Output of a DFT surrogate for real and hypothetical materials (not first-principles results):

ML-r2SCAN with hybrid band edges run on a-Y₀.₈Si₀.₂O₀.₉₇N₀.₄₂ on 4H-SiC (remark: a learned potential made the glass; this method failed a lab check) finished: conduction band offset (Y₀.₈Si₀.₂O₀.₉₇N₀.₄₂ relative to 4H-SiC) = 0.32 eV
ML-r2SCAN with hybrid band edges run on amorphous B1O0.6N0.6 on GaAs (remark: a learned potential made the glass; this method failed a lab check) finished: conduction band offset (B₁O₀.₆N₀.₆ relative to GaAs) = 3.56 eV
ML-r2SCAN with hybrid band edges run on a-Tm₀.₉Be₀.₁O₁.₄₅ on Ga₂AsP (remark: a learned potential made the glass; this method failed a lab check; 4f levels left out) finished: conduction band offset (Tm₀.₉Be₀.₁O₁.₄₅ relative to Ga₂AsP) = 1.55 eV
ML-r2SCAN with hybrid band edges run on a-BO₁.₀₉N₀.₂₇ on 4H-SiC (remark: a learned potential made the glass; this method failed a lab check) finished: conduction band offset (B₁O₁.₀₉N₀.₂₇ relative to 4H-SiC) = 3.52 eV
ML-r2SCAN with hybrid band edges run on a-Hf₀.₈Er₀.₂O₁.₆₃N₀.₁₈ on SiGe₃ (remark: a learned potential made the glass; this method failed a lab check; 4f levels left out) finished: conduction band offset (Hf₀.₈Er₀.₂O₁.₆₃N₀.₁₈ relative to SiGe₃) = 2.16 eV
ML-r2SCAN with hybrid band edges run on a-Ta₀.₇P₀.₃O₂.₂ on GaN (remark: a learned potential made the glass; this method failed a lab check) finished: conduction band offset (Ta₀.₇P₀.₃O₂.₂ relative to GaN) = 1.66 eV
ML-r2SCAN with hybrid band edges run on a-Si₀.₆Be₀.₄O₁.₆ on Si₃Ge (remark: a learned potential made the glass; this method failed a lab check) finished: conduction band offset (Si₀.₆Be₀.₄O₁.₆ relative to Si₃Ge) = 3.28 eV
ML-r2SCAN with hybrid band edges run on amorphous Zr0.8Si0.2O1.2 on Si (remark: a learned potential made the glass; this method failed a lab check) finished: conduction band offset (Zr₀.₈Si₀.₂O₁.₂ relative to Si) = 1.30 eV
ML-r2SCAN with hybrid band edges run on a-CaO on SiGe₃ (remark: a learned potential made the glass; this method failed a lab check) finished: conduction band offset (CaO relative to SiGe₃) = 1.70 eV
ML-r2SCAN with hybrid band edges run on a-Zr₀.₉Sc₀.₁O₁.₉₅ on 4H-SiC (remark: a learned potential made the glass; this method failed a lab check) finished: conduction band offset (Zr₀.₉Sc₀.₁O₁.₉₅ relative to 4H-SiC) = 0.32 eV
ML-r2SCAN with hybrid band edges run on amorphous Hf0.7Sr0.3O1.7 on Ge7Sn (remark: a learned potential made the glass; this method failed a lab check) finished: conduction band offset (Hf₀.₇Sr₀.₃O₁.₇ relative to Ge₇Sn) = 3.18 eV
ML-r2SCAN with hybrid band edges run on a-Ti₀.₆Sc₀.₄O₁.₈ on ML MoS₂ (remark: a learned potential made the glass; this method failed a lab check) finished: conduction band offset (Ti₀.₆Sc₀.₄O₁.₈ relative to MoS₂) = 1.09 eV